Estimates from a network trained on simulations (not simulated directly)

YAu on Si(111), with segregated Ir / ML-r2SCAN with HSE06 band edges (remark: this method failed a lab check) / φ_Bn: 0.33 eV
NbAs(001) [I4₁md]/Y₃Al₅O₁₂(100) [Ia3̄d] contact / ML-r2SCAN+rVV10 with HSE06 band edges (remark: this method failed a lab check) / φ_Bn: 1.63 eV
ordered Zn₄CoTe₂.₅S₂.₅ (space group P2₁/c) / ML-G0W0 with spin-orbit coupling / estimated band gap E_g: 1.67 eV
SrPTe3 (space group P21/c), Se on P's site, in the growth that favours it most / ML-r2SCAN+rVV10 with HSE06 band edges (remark: further charges may be stable) / defect formation energy at mid-gap: 1.80 eV